Surrogate-model predictions

Cc Ga2Se3(010) on F-43m BeTe(110) / ML-predicted r2SCAN+rVV10 / work of separation 1.04 J/m²